Crystal; Symmetry; Theory; Result
Sr₂PtP₂; Immm; ML-r2SCAN+rVV10; reflectivity for light of wavelength 450 nm 35 %
Lu₆Pd₂Al; Immm; ML-r²SCAN; visible transmittance T_vis at a film thickness of 10 nm 27 %